Predictions of a model fitted to DFT for known or invented materials (not simulated directly)

Calculations on Ti₂Zn₂In (space group P4/m, tetragonal) with ML-DFT-r2SCAN yield a bulk modulus of 106 GPa. Calculations on the (101̄1) BiSbSe₂S surface (space group P6̄m2, hexagonal) with ML-r2SCAN+rVV10 yield a surface energy of 0.38 J/m2. Calculations on an aluminum vacancy (V_{Al}) in AlSb (at the allowed chemical potentials that minimize its formation energy) with ML-r2SCAN with HSE06 band edges (remark: further charges may be stable) yield a formation energy with Fermi level in mid gap of 2.03 eV. With ML-DFT-r2SCAN, we obtain for a neutral cerium vacancy (V_{Ce}) in K₂Li₂CeS₄ (space group C2/m, monoclinic) (in the cerium-rich limit) a formation energy of 9.58 eV. Calculations on a chlorine vacancy (V_{Cl}) in ordered KBr₀.₂₅Cl₀.₇₅ (space group Cmmm, orthorhombic) (at the allowed chemical potentials that minimize its formation energy) with ML-r2SCAN+rVV10 with HSE06 band edges (remark: further charges may be stable) yield a formation energy with Fermi level in mid gap of -0.53 eV. Calculations on the 4H-SiC (0001̄)/PtSi interface with ML-r2SCAN with HSE06 band edges (remark: this method failed a lab check) yield an electron barrier of 1.43 eV. With ML-HSE06 with spin–orbit coupling, we obtain for Si0.03125Ge0.96875/Ge on Ge(110) (remark: this method failed a lab check) an electron barrier from the first layer into the second of 0.01 eV. Calculations on Mo₃As₄Se₁₂ (space group P31m, trigonal) with ML-DFT-HSE06 yield a predicted band gap of 1.25 eV. Calculations on the largely disordered V₃Ni/amorphous HfO₂ interface with ML-DFT-r2SCAN (remark: a learned potential made the glass) yield a unrelaxed work of separation of 3.57 J/m². Calculations on substitutional molybdenum on the vanadium site (Mo_{V}) in V₂O₅ (space group Cmcm, orthorhombic) with ML-r2SCAN+rVV10 with HSE06 band edges (remark: further charges may be stable) yield a transition level above valence band (+1/0) of 2.84 eV. With ML-HSE06 with spin–orbit coupling, we obtain for an In₀.₆₈₇₅Ga₀.₃₁₂₅As/MgS₀.₆₂₅Se₀.₁₈₇₅Te₀.₁₈₇₅ heterostructure, strained to GaSb (001) (remark: this method failed a lab check) an electron barrier from the first layer into the second of 1.45 eV. Calculations on Al₀.₅₁Si₀.₃₉Ba₀.₁O₁.₆₄₅ glass with ML-r2SCAN with HSE06's shift (remark: a learned potential made the glass; this method failed a lab check) yield a predicted Tauc gap of 6.26 eV.